Estimated by a model fitted to DFT

[surrogate r2SCAN] HfO2, +2 state of Fe atom at an interstitial site, monoclinic: diffusion barrier = 3.45 eV